{"compound": "bilayer CoGeTe3", "method": "ML-r2SCAN+rVV10", "remark": "this method failed a lab check", "interfacial work of separation [J m-2]": 0.34}
{"compound": "AlSbTe3 (2L)", "method": "ML-r2SCAN+rVV10", "remark": "this method failed a lab check", "interfacial work of separation [J m-2]": 0.26}
{"compound": "bilayer LiReO2F4", "method": "ML-r2SCAN+rVV10", "remark": "this method failed a lab check", "interfacial work of separation [J m-2]": 0.30}
{"compound": "bilayer Nb2AgTe4", "method": "ML-r2SCAN+rVV10", "remark": "this method failed a lab check", "interfacial work of separation [J m-2]": 0.45}
{"compound": "NbCoTe2 (2L)", "method": "ML-r2SCAN+rVV10", "remark": "this method failed a lab check", "interfacial work of separation [J m-2]": 0.37}
{"compound": "VI2 (2L)", "method": "ML-r2SCAN+rVV10", "remark": "this method failed a lab check", "interfacial work of separation [J m-2]": 0.21}
{"compound": "TaIrSe4 (2L)", "method": "ML-r2SCAN+rVV10", "remark": "this method failed a lab check", "interfacial work of separation [J m-2]": 0.34}
{"compound": "bilayer HfS2", "method": "ML-r2SCAN+rVV10", "remark": "this method failed a lab check", "interfacial work of separation [J m-2]": 0.27}
{"compound": "OsOF2 (2L)", "method": "ML-r2SCAN+rVV10", "remark": "this method failed a lab check", "interfacial work of separation [J m-2]": 0.38}
{"compound": "MoO2I2 (2L)", "method": "ML-r2SCAN+rVV10", "remark": "this method failed a lab check", "interfacial work of separation [J m-2]": 0.26}
{"compound": "ThCoV2 (2L)", "method": "ML-r2SCAN+rVV10", "remark": "this method failed a lab check", "interfacial work of separation [J m-2]": 0.41}
{"compound": "GeTe2 (2L)", "method": "ML-r2SCAN+rVV10", "remark": "this method failed a lab check", "interfacial work of separation [J m-2]": 0.33}
{"compound": "VAuP4 (2L)", "method": "ML-r2SCAN+rVV10", "remark": "this method failed a lab check", "interfacial work of separation [J m-2]": 0.44}
{"compound": "WScCl5 (2L)", "method": "ML-r2SCAN+rVV10", "remark": "this method failed a lab check", "interfacial work of separation [J m-2]": 0.20}
{"compound": "InGeTe3 (2L)", "method": "ML-r2SCAN+rVV10", "remark": "this method failed a lab check", "interfacial work of separation [J m-2]": 0.26}
{"compound": "HfTeSe (2L)", "method": "ML-r2SCAN+rVV10", "remark": "this method failed a lab check", "interfacial work of separation [J m-2]": 0.29}
{"compound": "Sb2Se3 (2L)", "method": "ML-r2SCAN+rVV10", "remark": "this method failed a lab check", "interfacial work of separation [J m-2]": 0.30}
{"compound": "NiGa2S4 (2L)", "method": "ML-r2SCAN+rVV10", "remark": "this method failed a lab check", "interfacial work of separation [J m-2]": 0.27}
{"compound": "CoTe (2L)", "method": "ML-r2SCAN+rVV10", "remark": "this method failed a lab check", "interfacial work of separation [J m-2]": 0.37}
{"compound": "Pd3Te2 (2L)", "method": "ML-r2SCAN+rVV10", "remark": "this method failed a lab check", "interfacial work of separation [J m-2]": 0.67}
{"compound": "bilayer YCI", "method": "ML-r2SCAN+rVV10", "remark": "this method failed a lab check", "interfacial work of separation [J m-2]": 0.24}
{"compound": "bilayer ZnAs2O4", "method": "ML-r2SCAN+rVV10", "remark": "this method failed a lab check", "interfacial work of separation [J m-2]": 0.35}
{"compound": "bilayer ThRhTe4", "method": "ML-r2SCAN+rVV10", "remark": "this method failed a lab check", "interfacial work of separation [J m-2]": 0.38}
{"compound": "Nb bilayer", "method": "ML-r2SCAN+rVV10", "remark": "this method failed a lab check", "interfacial work of separation [J m-2]": 0.40}